Machine-learning estimates, not calculations

| Crystal | Symmetry | System | Functional | Result |
|---|---|---|---|---|
| 4H-SiC | - | first-neighbour pair formed by a single F interstitial and Te substituting for Si | ML-estimated HSE06 | binding energy (Fermi level at the valence band's top) -0.67 eV |
| zinc-blende GaP | F-43m | La occupying one Ga site in the first coordination shell of the Sb-on-Ga substitution | ML-HSE06 | binding energy (positive if they attract) (Fermi level at the valence band's top) 0.06 eV |
| diamond (C) | - | O_C-Ni_i complex | ML-predicted HSE06 | Fermi-level-dependent binding energy at the valence band's top 0.16 eV |
| monoclinic HfO2 | - | As on Hf's site next to interstitial Cu | ML-predicted HSE06 | binding energy of the pair in charge state +3 0.11 eV |
| hexagonal La2O3 | - | substitutional Sc on the La sublattice next to a La interstitial | estimated HSE06 | charge-neutral pair binding energy 0.91 eV |
| α-Al2O3 | - | single Mg atom replacing Al immediately neighbouring one Cd atom in place of a host Al atom | ML-estimated HSE06 | charge-neutral pair binding energy 0.47 eV |
| wurtzite GaN | - | C on Ga's site next to Re on Ga's site | estimated HSE06 | binding energy of the complex formed via C_Ga(+1) + Re_Ga(0) → C_Ga–Re_Ga(+1) 0.69 eV |
| rutile SnO2 | P42/mnm | complex of Ca at a Sn site and a La atom occupying a Sn site | ML-estimated HSE06 | binding energy (positive if they attract) (Fermi level at the valence band's top) 1.23 eV |
| beta-Ga2O3 | C2/m | Na on Ga's site next to interstitial Li | ML-predicted HSE06 | reaction energy gain for Na_Ga(0) + Li_i(+1) → Na_Ga–Li_i(+1) 0.59 eV |
| diamond cubic Si | Fd-3m | nearest-neighbor pair of Pd replacing a Si atom and a Bi_Si substitution | ML-estimated HSE06 | binding energy with the Fermi level at the conduction band's bottom 0.79 eV |
| zinc-blende BAs | - | nearest-neighbor pair of an As atom at an interstitial site and S at an As site | ML-estimated HSE06 | neutral binding energy 2.31 eV |
| wurtzite ZnO | - | nearest-neighbour configuration of Cl on the O sublattice and Ti substituting for Zn | ML-estimated HSE06 | Fermi-level-dependent binding energy at the conduction band's bottom -0.77 eV |